Crystal	Functional	Interface energy [J/m²]
tantalum trialuminide deposited on diamond(111)	ML-r²SCAN	3.26
IrSi on ZnO(000-1)	ML-r²SCAN	0.39
LuB2 on Ga2AsSb(110)	ML-r²SCAN	0.99
PtPb4 deposited on indium arsenide (110)	ML-r²SCAN	0.54
CuAl2 on GaP(110)	ML-r²SCAN	0.87
Rh2Sn deposited on N-terminated diamond(001)	ML-r²SCAN	4.08
PtSn2 deposited on 4H-SiC(000-1)	ML-r²SCAN	1.45
HfGa3 deposited on gallium antimonide (001)	ML-r²SCAN	0.99
lanthanum monosilicide deposited on gallium arsenide (001)	ML-r²SCAN	-0.82
ruthenium diboride deposited on beryllium telluride (001)	ML-r²SCAN	1.76
Pt7Cu deposited on silicon(110)	ML-r²SCAN	-3.39
MoIr3 deposited on SiGe(110)	ML-r²SCAN	0.48